ML-r²SCAN gives Mn2AlV2Pd5W2 [P2, #3] a plasma frequency of 2.7 eV.
ML-r²SCAN predicts that ZrAg2Zn [P4mm, #99] has a plasma frequency of 4.9 eV.
ML-r²SCAN predicts that Ba4SrAu2 [Ima2, #46] has a plasma frequency of 1.6 eV.
ML-r²SCAN predicts that TiAl6Fe4CuRu6 [P31m] has a plasma frequency of 2.6 eV.